Machine-learning estimates, not calculations

| compound | functional | remark | work of separation [J/m²] |
|---|---|---|---|
| Sc(0001) in contact with LaGaO₃(010) | ML-predicted r2SCAN+rVV10 | this method failed a lab check: a work of adhesion's change between two substrates | 4.84 |
| P63/mmc Ti3SiC2(0001) on Pm-3m LaPd3(111) | ML-predicted r2SCAN+rVV10 | - | 3.86 |
| cubic NdSb(100) on cubic RbH(100) | ML-predicted r2SCAN+rVV10 | this method failed a lab check: work of separation | 0.53 |
| cubic SrTl(100) on cubic CdSe(100) | ML-predicted r2SCAN+rVV10 | this method failed a lab check: work of separation | 1.91 |
| I-43m Pd16S7(110) on P42/mnm CoF2(100) | ML-predicted r2SCAN+rVV10 | this method failed a lab check: work of separation | 0.84 |
| cubic LuMg(111) on cubic NdPt₂(111) | ML-predicted r2SCAN+rVV10 | - | 3.82 |
| trigonal Co₂AlSi₂(011̄1) on cubic Pd₃Sn(110) | ML-predicted r2SCAN+rVV10 | - | 3.21 |
| tetragonal Ga₂Te₅(121) on cubic InAs(100) | ML-predicted r2SCAN+rVV10 | - | 0.7 |
| monoclinic In₂Ge₂O₇(110) on tetragonal CsN₃(112) | ML-predicted r2SCAN+rVV10 | - | 0.65 |
| orthorhombic Ni₃B(011) on orthorhombic Sr₂Si(001) | ML-predicted r2SCAN+rVV10 | this method failed a lab check: work of separation | 2.61 |
| P-6m2 WC(10-10) on Pa-3 PtAs2(110) | ML-predicted r2SCAN+rVV10 | this method failed a lab check: work of separation | 2.49 |
| P2/c YTaO4(001) on Fm-3m ThO2(110) | ML-predicted r2SCAN+rVV10 | - | 1.22 |
| orthorhombic NiSi(001) on orthorhombic ScGe(111) | ML-predicted r2SCAN+rVV10 | - | 2.55 |
| cubic Nb₃Ge(111) on rhombohedral Sb₂TeSe₂(0001) | ML-predicted r2SCAN+rVV10 | this method failed a lab check: work of separation | 2.51 |
| cubic ThSe(100) on cubic ZnGa₂O₄(100) | ML-predicted r2SCAN+rVV10 | this method failed a lab check: work of separation | 3.02 |
| cubic ErSb(100) on hexagonal SrAgP(101̄0) | ML-predicted r2SCAN+rVV10 | this method failed a lab check: work of separation | 0.98 |
| cubic TaC(100) on hexagonal SrAgP(101̄4) | ML-predicted r2SCAN+rVV10 | this method failed a lab check: work of separation | 1.02 |
| Im-3m V(100) on P-3m1 CaMg2As2(10-11) | ML-predicted r2SCAN+rVV10 | this method failed a lab check: work of separation | 1.63 |
| I4/mmm WSi2(110) on Fm-3m Ac(100) | ML-predicted r2SCAN+rVV10 | - | 2.67 |
| cubic SiGe(110) on tetragonal ScVO₄(101) | ML-predicted r2SCAN+rVV10 | - | 0.88 |
| tetragonal LaSF(001) on cubic MgO(100) | ML-predicted r2SCAN+rVV10 | - | 0.39 |
| rhombohedral Bi(011̄2) on cubic BeS(110) | ML-predicted r2SCAN+rVV10 | this method failed a lab check: work of separation | 0.25 |
| cubic Au(111) on tetragonal CuInSe₂(103) | ML-predicted r2SCAN+rVV10 | this method failed a lab check: work of separation | 1.25 |
| tetragonal Ir₃Si(101) on hexagonal Ru₇B₃(112̄0) | ML-predicted r2SCAN+rVV10 | - | 4.89 |